Si2Mo3Rh6W in Cm was studied in ML-r2SCAN+rVV10, where its bulk modulus B equals 292 GPa.

Within ML-r²SCAN, Ti2Ru3Ga in #164 is found to have a plasma frequency ωp of 3.93 eV.

Vanadium incorporated on the copper sublattice in Cu2Al2Te3Se in #5 was studied in ML-HSE06 (remark: further charges may be stable), where its transition level ε(+/0) measured from the VBM equals 1.34 eV.

a-Al0.72Si0.15La0.13O1.58 was studied in ML-HSE06 (remark: a learned potential made the glass), where its estimated Eg including tail states equals 5.43 eV.